Q: What does ML-HSE06 give for a Li$_{\mathrm{Zn}}$ center in Zn$_2$SnGeP$_4$ (space group I$\bar{4}$) (remark: further charges may be stable)?
A: The (0/−) thermodynamic transition level above the valence band edge is 0.03 eV.

Task: estimate the ML-r²SCAN result for Y5Ru2Pt (space group Imma).
Answer: room-temperature resistivity 61 μΩ cm

Q: What does ML-r2SCAN+rVV10 with HSE06 band edges give for P-3m1 La2O3(01-11) on F-43m GaSb(110)?
A: The valence-band offset (La$_2$O$_3$ minus GaSb) is -3.04 eV.

Q: What does ML-r2SCAN+rVV10 give for melt-quenched amorphous 25Ta$_2$O$_5$·46.2TiO$_2$·28.7HfO$_2$ (remark: a learned potential made the glass)?
A: The modulus of elasticity in tension is 110 GPa.